ML estimates for known or invented materials (not calculations).

1. AgBiSnTe₃ in #44: ML-r2SCAN+rVV10 ħω_p 0.9 eV
2. ScYMg₆ in #123: ML-r2SCAN, from the Fermi surface mean intraband plasma frequency 4.3 eV
3. TbWC₂ in #62: ML-DFT-r2SCAN ħω_p 3.2 eV
4. AuNi₁₄Si in #215: ML-DFT-r2SCAN ħω_p 4.1 eV
5. VCr₃In₃C₂O₂ in #2: ML-DFT-r2SCAN ħω_p 2.6 eV
6. Sr₄ZnFe₃Ir₂Pd₂C₃ in #99: ML-DFT-r2SCAN ħω_p 1.8 eV
7. Sr₃Ca₉Cu₄Ag₂ in #12: ML-DFT-r2SCAN ħω_p 2.7 eV
8. Nb₃Sn₂B₄ in #71: ML-DFT-r2SCAN ħω_p 4.4 eV
9. K₄Ba₄Ga₈Ge₇P in #215: ML-DFT-r2SCAN ħω_p 2.1 eV
10. Ti₂O₂Te in #5: ML-r2SCAN+U ħω_p 1.9 eV
11. CuAlP in #65: ML-DFT-r2SCAN ħω_p 4.5 eV
12. Y₃Te₂ in #164: ML-DFT-r2SCAN ħω_p 2.4 eV
13. La₃Hf₆Al₈Au₆ in #12: ML-DFT-r2SCAN ħω_p 2.2 eV
14. V₈Ga in #69: ML-DFT-r2SCAN ħω_p 3.0 eV
15. CaInH₂Pd₂Au₁₁ in #139: ML-DFT-r2SCAN ħω_p 5.4 eV
16. CuInGe₂P₄ in #71: ML-r2SCAN+rVV10 ħω_p 1.4 eV
17. CaAl13InNi6 in Amm2: ML-DFT-r2SCAN ħω_p 4.1 eV
18. BiZrS₂ in #166: ML-r2SCAN+rVV10 ħω_p 5.1 eV
19. Sr₄Rh₂Ga in #166: ML-DFT-r2SCAN ħω_p 2.7 eV
20. La35Fe2Si15NiAg7 in I4/mcm: ML-DFT-r2SCAN ħω_p 1.3 eV
21. BaPtIn in #12: ML-DFT-r2SCAN ħω_p 3.4 eV
22. Ru2GaAs in P4/mmm: ML-DFT-r2SCAN ħω_p 5.9 eV
23. Co6Zn5Pd in Cmmm: ML-DFT-r2SCAN ħω_p 5.0 eV
24. ScGa₁₂ in #139: ML-DFT-r2SCAN ħω_p 6.6 eV